According to ML-r2SCAN meta-GGA, Ca2MoO5 (C2) has a static εr of 9.
According to ML-r2SCAN and r2SCAN+rVV10, K3Rb3Ta2Se8 (Cm) has a static εr of 7.
At the ML-r2SCAN and r2SCAN+rVV10 level, KNa6Tl2Sb3 (P21) shows a static εr of 20.
According to ML-r2SCAN and r2SCAN+rVV10, Sr3Ge2O7 (P-1) has a static εr of 9.
At the ML-r2SCAN+D4 level, AsS2 (P4/nmm) shows a static εr of 15.
According to ML-r2SCAN and HSE06, LaIrCrO6 (P-31c) has a static εr of 23.
At the ML-r2SCAN meta-GGA level, MgInGaO4 (Cmcm) shows a static εr of 11.
According to ML-r2SCANh, LaV3O6 (P63/mcm) has a static εr of 15.